# A fitted model's guesses for known or invented materials (not calculations)

Calculations on the (110) surface of Y4RuSb [C2/c] with ML-r²SCAN yield an E$_{vac}$ − E$_F$ of 2.93 eV.
Calculations on the Nd$_3$TiO (2 1 0) surface [Pm$\bar{3}$m, cubic] with ML-r²SCAN yield an E$_{vac}$ − E$_F$ of 2.92 eV.
With ML-r²SCAN, we obtain for the Hf$_2$ReIr (0 0 1) surface [Amm2, orthorhombic] an E$_{vac}$ − E$_F$ of 3.87 eV.
Calculations on the (01-18) surface of Ta2As2C [R-3m] with ML-r²SCAN yield an E$_{vac}$ − E$_F$ of 4.81 eV.